Machine-learning estimates, not calculations

At the surrogate HSE06 hybrid DFT level, a defect pair of a B-on-C substitution and a N-on-Si substitution (B$_\text{C}$–N$_\text{Si}$) in 4H-silicon carbide (P6$_{3}$mc, #186) shows a binding energy E$_{b}$ for B$_\text{C}^{-1}$ + N$_\text{Si}^{+1}$ → (B$_\text{C}$-N$_\text{Si}$)$^{0}$ (isolated defects minus complex) of 2.05 eV.

According to ML-predicted HSE06 hybrid DFT, a defect pair of an In-on-Hf substitution and a Nb-on-Hf substitution (In$_\text{Hf}$–Nb$_\text{Hf}$) in monoclinic hafnium oxide (P2$_{1}$/c, #14) has a binding energy E$_{b}$ for In$_\text{Hf}^{-1}$ + Nb$_\text{Hf}^{+1}$ → (In$_\text{Hf}$-Nb$_\text{Hf}$)$^{0}$ (isolated defects minus complex) of 0.34 eV.